According to ML-DFT-r2SCAN, Hf5V5Ge6 (I4/mcm) has a transport spin polarization Pt of -2 %.